| compound | symmetry | case | functional | result |
|---|---|---|---|---|
| Ag2As2Se6Ti | R-3, #148 | T = 300 K | ML-r2SCAN+U | lattice thermal conductivity κ_pure of isotopically pure material 0.52 W m⁻¹ K⁻¹ |
| ordered Mg0.25Cd0.75S | P-4m2, #115 | T = 300 K | ML-r2SCAN+rVV10 | lattice thermal conductivity κ_pure of isotopically pure material 8.0 W m⁻¹ K⁻¹ |
| Br6GeScTl | P312, #149 | - | ML-r2SCAN+rVV10 | direction-averaged phonon thermal conductivity of the isotopically pure crystal at room temperature from the Boltzmann transport equation with r2SCAN 0.45 W m⁻¹ K⁻¹ |
| F6RuSb | R-3, #148 | T = 300 K | ML-r²SCAN | lattice thermal conductivity κ_pure of isotopically pure material 2.56 W m⁻¹ K⁻¹ |
| radium strontium oxide RaSr2O3 | P-3m1, #164 | T = 300 K | ML-r²SCAN | lattice thermal conductivity κ_pure of isotopically pure material 3.01 W m⁻¹ K⁻¹ |
| Fe3O8P2 | P21/c, #14 | T = 300 K | ML-r2SCAN+U | lattice thermal conductivity κ_pure of isotopically pure material 4.3 W m⁻¹ K⁻¹ |
| Al4GeP2S | I-4, #82 | temperature: 300 | ML-r²SCAN | direction-averaged phonon thermal conductivity of the isotopically pure crystal at room temperature from the Boltzmann transport equation with r2SCAN 29.1 W m⁻¹ K⁻¹ |
| Au2CrO8Sb | Cmmm, #65 | T = 300 K | ML-r2SCAN+U | lattice thermal conductivity κ_pure of isotopically pure material 22.2 W m⁻¹ K⁻¹ |
| C7H9NO4S | P-1, #2 | T = 300 K | ML-r²SCAN | lattice thermal conductivity κ_pure of isotopically pure material 1.53 W m⁻¹ K⁻¹ |
| Ga4Sb2SnTe | I-42m, #121 | T = 300 K | ML-r2SCAN+rVV10 | lattice thermal conductivity κ_pure of isotopically pure material 14.5 W m⁻¹ K⁻¹ |
| CdCu2GeTe4 | I-42m, #121 | temperature: 300 | ML-r2SCAN+rVV10 | direction-averaged phonon thermal conductivity of the isotopically pure crystal at room temperature from the Boltzmann transport equation with r2SCAN 5.3 W m⁻¹ K⁻¹ |
| KNa2Ta2NbO9 | P-1 | at 300 K | ML-r²SCAN | lattice thermal conductivity κ_pure of isotopically pure material 2.44 W m⁻¹ K⁻¹ |
| Au2K2O7Sb2 | P-3m1, #164 | T = 300 K | ML-r²SCAN | lattice thermal conductivity κ_pure of isotopically pure material 3.02 W m⁻¹ K⁻¹ |
| BrClHK3 | P21/m, #11 | T = 300 K | ML-r2SCAN+rVV10 | lattice thermal conductivity κ_pure of isotopically pure material 1.09 W m⁻¹ K⁻¹ |
| AcClO | P4/nmm, #129 | temperature: 300 | ML-r2SCAN+rVV10 | direction-averaged phonon thermal conductivity of the isotopically pure crystal at room temperature from the Boltzmann transport equation with r2SCAN 6.1 W m⁻¹ K⁻¹ |
| nickel platinum tungsten oxide NiPtWO6 | Pc, #7 | T = 300 K | ML-r²SCAN | lattice thermal conductivity κ_pure of isotopically pure material 13.4 W m⁻¹ K⁻¹ |
| O14P4SbTl | Pna21, #33 | - | ML-r²SCAN | direction-averaged phonon thermal conductivity of the isotopically pure crystal at room temperature from the Boltzmann transport equation with r2SCAN 1.19 W m⁻¹ K⁻¹ |
| ordered Tl2Zn0.5Cd0.5SnCl6 | R-3, #148 | - | ML-r2SCAN+rVV10 | direction-averaged phonon thermal conductivity of the isotopically pure crystal at room temperature from the Boltzmann transport equation with r2SCAN 0.38 W m⁻¹ K⁻¹ |
| Na3Ga3Hg6Te8Se4 | P-1 | - | ML-r2SCAN+rVV10 | direction-averaged phonon thermal conductivity of the isotopically pure crystal at room temperature from the Boltzmann transport equation with r2SCAN 0.284 W m⁻¹ K⁻¹ |
| barium calcium silicide BaCaSi | F-43m, #216 | temperature: 300 | ML-r2SCAN+rVV10 | direction-averaged phonon thermal conductivity of the isotopically pure crystal at room temperature from the Boltzmann transport equation with r2SCAN 4.0 W m⁻¹ K⁻¹ |
| erbium vanadium bismuth sulfide ErV3Bi2S12 | P-3m1, #164 | T = 300 K | ML-r²SCAN | lattice thermal conductivity κ_pure of isotopically pure material 1.39 W m⁻¹ K⁻¹ |
| SrMg3O4 | P-62c | at 300 K | ML-r²SCAN | lattice thermal conductivity κ_pure of isotopically pure material 7.0 W m⁻¹ K⁻¹ |
| ordered Zn0.25Mg0.75Te | R3m, #160 | - | ML-r²SCAN | direction-averaged phonon thermal conductivity of the isotopically pure crystal at room temperature from the Boltzmann transport equation with r2SCAN 10.3 W m⁻¹ K⁻¹ |
| Sc5TaMo2O16 | P2/c | temperature: 300 | ML-r²SCAN | direction-averaged phonon thermal conductivity of the isotopically pure crystal at room temperature from the Boltzmann transport equation with r2SCAN 3.6 W m⁻¹ K⁻¹ |